{"formula": "PbSnO3/AgTaO3 on NdScO3(001)", "xc": "an ML model of a dielectric-dependent hybrid+SOC", "remark": "this method failed a lab check", "electron barrier from the first layer into the second [eV]": 0.17}
{"formula": "Ba0.5Sr0.5HfO3/CaZrO3 on KNbO3(001)", "xc": "an ML model of a dielectric-dependent hybrid+SOC", "remark": "this method failed a lab check", "electron barrier from the first layer into the second [eV]": 0.23}
{"formula": "junction between AgNbO3 and PbTiO3, (001) orientation, at the in-plane lattice constant of NdScO3", "xc": "an ML model of a dielectric-dependent hybrid+SOC", "remark": "this method failed a lab check", "electron barrier from the first layer into the second [eV]": 0.41}
{"formula": "K0.5Ag0.5Nb0.75Sb0.25O3/La0.5Bi0.5Sc0.5In0.5O3 on K0.5Ag0.5Nb0.75Sb0.25O3(001)", "xc": "an ML model of a dielectric-dependent hybrid+SOC", "remark": "this method failed a lab check", "electron barrier from the first layer into the second [eV]": 1.80}